| Formula | Space group | Case | Theory | Remark | Result |
|---|---|---|---|---|---|
| PrLi2K5F10 | P-1 | point defect v_F | ML-r²SCAN with HSE06 band edges | further charges may be stable; 4f levels left out | E(+1/0) - E_VBM 6.9 eV |
| non-crystalline SiO2-Al2O3-La2O3 (21.7 mol% Al2O3 and 9.9 mol% La2O3, balance SiO2) | - | - | an ML model of a learned potential | - | mass density ρ_m 3.1 g/cc |
| As2Cl7F3 | C2 | - | ML-r²SCAN+D4 | - | formation energy from the elements -1.1 eV atom⁻¹ |
| crystalline Rh3Ru electrode on amorphous hafnium oxide | - | - | ML-DFT-r2SCAN | a learned potential made the glass | unrelaxed interfacial separation energy per unit area 1.4 J/m² |
| HgCl2 | Pbca | - | ML-r²SCAN, averaged at 300 K, over all directions | - | average hole effective mass 2.6 m_0 |
| sodium peroxide (0001) [P-62m]/cadmium tin phosphide (110) [I-42d] junction, lattice match 2 | - | - | ML-r²SCAN+rVV10 with HSE06 band edges | - | valence band offset of the film with respect to the substrate -0.8 eV |
| non-crystalline Bi2O3-BaO-La2O3-B2O3 (37.9 mol% Bi2O3, 12.9 mol% La2O3 and 10.5 mol% B2O3, balance BaO) | - | - | ML-r²SCAN+rVV10 | a learned potential made the glass | material density 6.6 g/cc |
| Zr2ON2 | C2/m | point defect Sb_Zr | an ML model of the study of a defect (r²SCAN, against HSE06's band edges) | further charges may be stable | ΔE_f of the defect at midgap under optimal growth conditions for its formation 2.0 eV |